Rough figures, taken from calculations and perturbed at random.

For Mn in an hcp Co matrix (T = 850 K), approximate r²SCAN gives the strongest segregation energy as about -0.43 eV.
Checked the approximate r²SCAN minimum computed energy of the pair at 3.55 Å relative to the pair at its shortest separation (total charge +2) for a pair made of Si at the Ga position and F at the O position (SiGa–FO) in beta-gallia (C2/m) and got -0.2 eV.
If you need the barrier height for electrons going from WSi2N4 to CaI2 for the 2D heterostructure CaI2/WSi2N4, approximate r2SCAN+rVV10 with HSE06 band edges gives about 0.00 eV.
Note on I4/mmm In(101) on P63/mmc WSe2(0001) (remark: this method failed a lab check: work of separation): interfacial work of separation with approximate r2SCAN+rVV10 is 0.4 J m⁻².
Approximate r²SCAN predicts the transition level ε(2+/+) measured from the VBM for a pair made of Li at an interstitial site and As at the N position (Li(i)–As(N)) in gallium(III) nitride to be about -0.67 eV.
Using approximate r²SCAN, we find that the binding energy of the solute-vacancy pair (positive when bound) for Pd migration by the vacancy mechanism in Pt (Fm-3m, fcc, on Pt's site, paired with a vacancy of Pt) is 0.06 eV.
Estimated minimum computed energy of the pair at 3.85 Å relative to the pair at its shortest separation (total charge +1) for a pair made of Te on a lattice site and Al on a lattice site (TeSi–AlSi) in silicon (approximate r²SCAN): about 0.81 eV.
Applied to an Al0.4375Ga0.5625Sb/AlSb heterostructure, (001) orientation, at the in-plane lattice constant of AlSb, approximate HSE06 + SOC gives the barrier height for holes going from Al0.4375Ga0.5625Sb to AlSb as about 0.26 eV.
Method: approximate HSE06; property: migration barrier E_m in the [0 0 1] direction; structure: Sb migration by the interstitial mechanism in GeO2 (P3121, α-quartz, charge +3); value: about 0.94 eV.
Approximate HSE06 puts the migration barrier E_m in the [0 1 0] direction for migration of the Co interstitial in IGZO (P2/m, ordered crystalline, charge state +2, unpaired electrons: 3) at about 0.21 eV.
[approximate HSE06] The segregation energy from bulk GaAs for the AlAs/GaAs(001) heterojunction with an interfacial Se_As defect (at a coverage of 1.56 × 10¹⁴ atoms cm⁻²) is -0.06 eV.
The metastable transition level ε(+/0) measured down from the CBM obtained with approximate HSE06 for a pair made of Li at an interstitial site and C at the O position (Li(i)–C(O)) in beta-gallia (C2/m) is about 0.0 eV.
This section concerns interfacial Cu_i in Si0.5Ge0.5/Si(001) (at a coverage of 1.69 × 10¹⁴ atoms cm⁻²) (remark: another sort of site lies lower; the alloy is an ordered stand-in), whose segregation energy from bulk Si0.5Ge0.5 in approximate HSE06 is -0.19 eV.
If you need the segregation energy ΔE_seg vs. bulk for Se_Si at the a-Ti0.50(Si,Ge)0.50/Si0.5Ge0.5 contact (sample 2, plane 5, site 1, neighbours: 2 Ge, 2 Si), approximate HSE06 + SOC gives -0.5 eV.
According to approximate r²SCAN, the migration barrier E_m in the [1 2 -1] direction for vacancy-mediated Zn diffusion on the Al sublattice in aluminium oxide (R-3c, corundum, charge state -4) (remark: The guest and the vacancy have formal charges of one sign, so they may repel, and be kept together only by the definition) equals about 2.83 eV.
According to approximate r²SCAN, the work of separation W_sep without relaxation for a film of crystalline Mo3Pb on a-HfSiO4, with 7 interfacial O atoms per nm² (remark: a learned potential made the glass) equals 0.63 J m⁻².
